# Machine-learning estimates for materials that may not exist (not simulated directly)

We ran ML-r2SCAN+rVV10 on CrTeSe4 in P-6m2 and found that its average acoustic velocity is 2.0 km/s.
We ran ML-r2SCAN and r2SCAN+rVV10 on K3Al2Sb8 in P2/c and found that its highest polar LO phonon frequency is 311 cm⁻¹.
When GaAl11O17 in P63/mmc is calculated with ML-r2SCAN shifted to the HSE06 gap + SOC, the direct absorption coefficient at 589 nm is 0 per μm.
When GdPdSn in Pnma is calculated with ML-r2SCAN meta-GGA, the reflectance at 650 nm is 47 %.
When Zn6RhPt2 in P-62m is calculated with ML-r2SCAN meta-GGA, the real part of the dielectric function at 633 nm is -8.
We ran ML-r2SCAN meta-GGA on KVIn2O6 in Cc and found that its mass-specific isochoric heat capacity at 298 K is 0.47 kJ/(kg K).
We ran ML-r2SCAN meta-GGA on Mn48Bi16Pd7Pt in C2/m and found that its imaginary dielectric function ε2(633 nm) is 20.
When K2Ag3 in Immm is calculated with ML-DFT (PBEsol), the Young modulus is 34 GPa.